Estimates, from a fitted model

Columns: ML-estimated bandgap [electron volts]; ML-estimated thermal conductivity κ [W/(m K)]; ML-estimated bulk modulus B [GPa]; ML-estimated heat of formation [eV per atom]; ML-estimated ε_∞
K7Cu2Bi2AsS10 = 1.41 0.61 25.2 -0.90 4.97
BaSr2Li2Sc4S10 = 2.58 1.51 60 -2.18 5.8
tetragonal LiFeTe2 (I-42d) = 0.42 3.43 28.8 -0.50 9.7
Sb1.94Bi0.06Te3 = 0.23 1.26 36.5 -0.13 48.9
tetragonal CsRb5Te3 (P42/mnm) = 3.05 0.99 12.3 -1.19 3.39
tetragonal HoV0.9Al0.1O4 (I41/amd) = 3.72 7.0 138 -3.22 3.96
Na2ZnSnSe4 = 2.05 0.87 25.6 -0.88 5.6
LiNb3(DyO3)4 = 1.90 1.73 151 -3.35 4.74
Ca2ZnAg2(SO)2 = 2.39 1.59 77 -1.68 5.6
Cs2Mo0.89In0.02I5.98 = 0.99 0.488 11.1 -0.97 5.1
Mo0.98Sb0.02S2 = 1.83 66 53 -0.97 12.4
In0.79Ga0.21N = 1.27 30.3 140 -0.20 6.5
Cs2Ag2GeSe4 = 2.25 0.351 19.0 -0.75 5.1
Ba2YAlS5 = 3.49 1.00 51 -2.18 4.88
SrCd1.9Zn0.1P2 (P-3m1) = 1.42 3.18 60 -0.71 10.1
Ga1.92Fe0.08O3 = 4.28 9.2 195 -2.22 3.62
Na0.97Li0.03H = 5.32 5.2 20.3 -0.30 2.76
Ga0.26In0.74As0.8Sb0.2 = 0.40 5.0 60 -0.27 12.7
Cs2YbAgCl6 = 3.50 0.76 27.3 -2.16 3.06
BaLi2TeO6 = 3.85 2.42 75 -2.05 3.21
GaSb0.01P0.99 = 2.21 53 86 -0.51 9.2
Y(AgS)3 = 1.80 0.56 62 -0.93 7.1
Mn2InP0.01Sb0.99O6 (R-3) = 2.37 4.65 162 -1.91 4.03
Cr1.6CuS4Sc0.4 = 0.78 1.86 94 -0.95 10.2
SiS1.47Te0.53 = 2.74 3.41 15.3 -0.66 4.88
FeSnC2N2O4 = 2.76 3.98 55 -0.98 3.40
Na0.02Li0.98AsSe2 = 1.19 1.24 26.4 -0.64 9.2
NaCaAlCoF9 = 4.32 1.81 61 -3.33 1.94
GeIn2S3 = 1.59 1.23 36.4 -0.56 8.6
CsH0.75F0.25 = 4.33 1.03 9.4 -0.88 2.85
Gd3ScS5Br2 = 2.38 0.92 54 -2.23 5.8
Sb0.91Bi0.09SI = 1.79 0.77 20.5 -0.33 9.6